Properties predicted by machine learning for materials that may not exist (not first-principles results):

[ML-DFT (r2SCAN)] SrHoRh (P4/nmm, tetragonal): formation enthalpy = -0.52 eV per atom
[ML-r2SCAN+U] YSnF₆ (Immm, orthorhombic): formation enthalpy = -3.41 eV per atom
[ML-DFT (r2SCAN)] W3BiSe3 (P63/m): formation enthalpy = -0.21 eV per atom
[ML-r2SCAN+rVV10] Na₂Pt₃HfSe₆ (P-3m1, trigonal): formation enthalpy = -0.93 eV per atom
[ML-DFT (r2SCAN)] Ba₄GaPd (C2/m, monoclinic): formation enthalpy = -0.35 eV per atom
[ML-DFT (r2SCAN)] ScAg₆Zn₅ (Cmmm, orthorhombic): formation enthalpy = -0.09 eV per atom
[ML-r2SCAN+rVV10] Y₆Ta₂Te₁₅Mo (C2, monoclinic): formation enthalpy = -1.10 eV per atom
[ML-r2SCAN+rVV10] Th5BSb4 (I4/m): formation enthalpy = -0.96 eV per atom
[ML-DFT (r2SCAN)] Cu₂CdSiSe₄ (Pmn2₁, orthorhombic): formation enthalpy = -0.48 eV per atom
[ML-DFT (r2SCAN)] HfNiPdPbO₅ (P-1, triclinic): formation enthalpy = -1.86 eV per atom
[ML-r2SCAN+rVV10] In4ZrSe2S6 (R3m): formation enthalpy = -0.96 eV per atom
[ML-DFT (r2SCAN)] Fr₂RbLa₃F₁₂ (P1, triclinic): formation enthalpy = -3.85 eV per atom